These calculated values have been blurred a little, so none is exact

{"compound": "wurtzite AlN", "system": "vacancy on the N site beside a Mg atom occupying an Al site", "method": "approximate HSE06", "binding energy of the complex formed via Mg_Al(-1) + v_N(0) → Mg_Al–v_N(-1) [eV]": 0.52}
{"compound": "α-quartz SiO2", "space_group": "P3221", "system": "first-neighbour pair formed by substitutional F on the O site and substitutional Sn on the Si site", "method": "approximate HSE06", "remark": "the host may rearrange around F_O–Sn_Si(-1)", "thermodynamic charge transition level (0/-1) from the valence band [eV]": 3.87}
{"compound": "4H-SiC", "space_group": "P63mc", "system": "Al at a Si site beside an Al atom occupying a Si site", "method": "approximate HSE06", "binding energy, neutral complex from neutral partners [eV]": 0.61}
{"compound": "wurtzite GaN", "system": "Mn on Ga's site next to interstitial H", "method": "approximate HSE06", "binding energy of the 0 complex [eV]": 1.39}
{"compound": "β-Ga2O3", "space_group": "C2/m", "system": "Be on Ga's site next to interstitial Ga", "method": "approximate HSE06", "remark": "Be_Ga–Ga_i(+2) has rearranged away from the named sites; the host may rearrange around Be_Ga–Ga_i(0); at or just beyond a band edge in HSE06", "charge transition level (+2/0) below the conduction band minimum [eV]": -0.12}
{"compound": "monoclinic HfO2", "space_group": "P21/c", "system": "lutetium atom occupying a hafnium site paired with a Sn_Hf substitution", "method": "approximate HSE06", "binding energy of the complex formed via Lu_Hf(0) + Sn_Hf(0) → Lu_Hf–Sn_Hf(0) [eV]": 0.32}
{"compound": "CdTe", "space_group": "F-43m", "system": "+2 state of diffusing Sn interstitials, zinc-blende", "method": "approximate HSE06", "kinetic barrier to long-range diffusion (in all three dimensions) [eV]": 0.78}
{"compound": "silicon", "system": "Ge_Si-H_i pair", "method": "approximate HSE06", "binding energy with the Fermi level at the conduction band's bottom [eV]": 0.3}
{"compound": "bixbyite In2O3", "space_group": "Ia-3", "system": "C_O-Ga_In complex", "method": "approximate HSE06", "depth of the +4/+3 level below the CBM [eV]": 0.6}
{"compound": "MoS2", "system": "mobile interstitial Cl [+1], bulk 2H", "method": "approximate r2SCAN", "energy barrier for diffusion (excluding formation) (within the (0 0 1) plane) [eV]": 0.4}
{"compound": "fluorite CaF2", "system": "O_F substitution", "method": "approximate HSE06", "remark": "the host may rearrange around O_F(+2); the host may rearrange around O_F(+1)", "transition level for +2/+1 relative to the VBM [eV]": 1.11}
{"compound": "hexagonal BN", "system": "N substituting for B paired with N replacing a B atom", "method": "approximate HSE06", "binding energy of the neutral pair [eV]": -0.32}